Crystal & Space group & Case & Theory & Remark & Transition level above valence band (+1/0) [eV] \\
\hline
Ga7InO12 & P-1 & silicon-on-gallium substitution & ML-r²SCAN with HSE06 band edges & further charges may be stable & 3.88 \\
BaWON2 & P1 & W vacancy & ML-HSE06 & further charges may be stable & 1.19 \\
TlFeS2O8 & R-3 & native oxygen interstitial & ML-r²SCAN with HSE06 band edges & further charges may be stable & 1.24 \\
RuYO4 & P2/c & oxygen monovacancy & ML-DD-RSH-CAM & further charges may be stable & 2.09 \\
diiridium trisulfide & Pbcn & hydrogen interstitial defect & ML-r²SCAN with HSE06 band edges & further charges may be stable & 1.40 \\
Al3Sr3Si2SbO14 & P321 & chlorine-on-oxygen substitution & ML-HSE06 & further charges may be stable & 4.70 \\
KCa4B3O9 & Ama2 & nitrogen-on-oxygen substitution & ML-r²SCAN with HSE06 band edges & further charges may be stable & 0.56 \\
strontium monoselenide & P42/m & antimony-on-selenium substitution & ML-r²SCAN with HSE06 band edges & further charges may be stable & 0.73 \\
Sr3In2P4 & Pnnm & Dy on Sr's site & ML-HSE06 & further charges may be stable; 4f levels left out & 1.34 \\
In2GeS4 & Pnma & oxygen-on-sulfur substitution & ML-r²SCAN with HSE06 band edges & further charges may be stable & 0.15 \\
trigermanium tetranitride & Fd-3m & aluminum-on-germanium substitution & ML-HSE06 & further charges may be stable & 0.13 \\
AlBiSr3O6 & P21/c & native oxygen interstitial & ML-DD-RSH-CAM & further charges may be stable & 0.71 \\
Ti2Ni2GaSb & I-42d & W on Sb's site & ML-r²SCAN with HSE06 band edges & further charges may be stable & 0.48 \\
Pb2CSiO6 & P4mm & silicon monovacancy & ML-r²SCAN with HSE06 band edges & further charges may be stable & 0.74 \\
Cd2InNbO6 & R3 & Cu on Cd's site & ML-HSE06 & further charges may be stable & 0.88 \\
radium selenide & Fm-3m & selenium monovacancy & ML-r²SCAN+rVV10 with HSE06 band edges & further charges may be stable & 2.69 \\